Machine-learning estimates for possibly hypothetical materials (not calculations)

When orthorhombic Ge1 Hg2 Mg1 O5 (Immm) is calculated with ML-r2SCAN, the hole mass is 1.69 m_e.

When monoclinic O5 Si2 Sr1 (C2/c) is calculated with ML-r2SCAN, the hole mass is 3.8 m_e.

We ran ML-r2SCAN on monoclinic Na2 O6 Pb1 Rh2 (C2/m) and found that its hole mass is 5.2 m_e.

We ran ML-r²SCAN+rVV10 on NH4AsO2 (P21/c) and found that its hole mass is 2.68 m_e.

We ran ML-r²SCAN+rVV10 on rhombohedral Tb1 Te2 Tl1 (R-3m) and found that its hole mass is 0.216 m_e.

We ran ML-r2SCAN on K3NaSc4PdO12 (P-1) and found that its hole mass is 7.2 m_e.

We ran ML-r2SCAN on triclinic O4 P1 Sb1 (P-1) and found that its hole mass is 1.69 m_e.

We ran ML-HSE06 with spin-orbit coupling where it matters, averaged at 300 K, over all directions on orthorhombic Cu2 Ge1 S2 Te1 (Imm2) and found that its mean hole mass in HSE06 is 0.49 mₑ.

When monoclinic As3 Be12 P12 Y1 (C2/m) is calculated with ML-r²SCAN+rVV10, the hole mass is 0.45 m_e.

We ran ML-r²SCAN+U on rhombohedral Cl8 Mn3 Rb2 (R-3m) and found that its hole mass is 9.1 m_e.

We ran ML-r2SCAN on orthorhombic Ga1 K1 O4 Pd1 (Imma) and found that its hole mass is 2.68 m_e.

We ran ML-r2SCAN on LaInAsPO8 (Pmm2) and found that its hole mass is 3.6 m_e.

When trigonal F6 Fr1 Rb1 Te1 (P3) is calculated with ML-r2SCAN, the hole mass is 10.7 m_e.

We ran ML-r2SCAN on orthorhombic Cu2 K1 P1 S4 (Pmn2_1) and found that its hole mass is 1.38 m_e.

When orthorhombic F9 P1 Te1 (Ima2) is calculated with ML-r²SCAN+rVV10, the hole mass is 5.3 m_e.

When monoclinic K1 O12 P4 Pr1 (P2_1) is calculated with ML-r2SCAN, the hole mass is 15.7 m_e.

We ran ML-r²SCAN+rVV10 on Na4BaBr6 (Cmcm) and found that its hole mass is 2.52 m_e.

When La2ZnS4 (P21/m) is calculated with ML-r2SCAN, the hole mass is 0.62 m_e.

We ran ML-r²SCAN+rVV10 on tetragonal Br4 I4 In4 La1 Tl1 (I-4) and found that its hole mass is 1.16 m_e.

We ran ML-r²SCAN+rVV10, without spin-orbit coupling, averaged at 300 K, over all directions on Lu3CoO6 (Cmc21) and found that its mean hole mass is 6.4 mₑ.

When monoclinic As1 N1 Sr1 Zn2 (P2/c) is calculated with ML-r2SCAN, the hole mass is 0.37 m_e.

We ran ML-r2SCAN on Ca2ZnTeO6 (P21/c) and found that its hole mass is 2.41 m_e.

When triclinic Ag1 Al1 Hg3 S5 (P1) is calculated with ML-r2SCAN, the hole mass is 1.25 m_e.

We ran ML-HSE06 with spin-orbit coupling where it matters, averaged at 300 K, over all directions on cubic Ge1 Mg2 (Fd-3m) and found that its mean hole mass in HSE06 is 0.41 mₑ.

We ran ML-r2SCAN on BaCe2Se2F4 (I4/mmm) and found that its hole mass is 5.2 m_e.

When rhombohedral Ca3 Cd1 Ga2 O11 Rb8 (R3) is calculated with ML-r²SCAN+rVV10, the hole mass is 15.2 m_e.

When monoclinic B2 Ba1 F13 Li1 Sn1 (C2/c) is calculated with ML-r2SCAN, the hole mass is 34 m_e.

We ran ML-r²SCAN+rVV10 on tetragonal Cl2 I1 Mg1 Rb1 (P4/mmm) and found that its hole mass is 1.30 m_e.

We ran ML-r²SCAN+rVV10 on KTlNa2I4 (P2/m) and found that its hole mass is 1.31 m_e.

When orthorhombic C8H18ClLiN2O4 (Fdd2) is calculated with ML-r²SCAN+rVV10, the hole mass is 14.2 m_e.

We ran ML-r²SCAN+U on AgTe2O2(PO4)(P2O7) (P21/c) and found that its hole mass is 10.7 m_e.

We ran ML-r²SCAN+rVV10 on monoclinic Ge14 H20 N2 Na1 O2 P1 (Cc) and found that its hole mass is 3.6 m_e.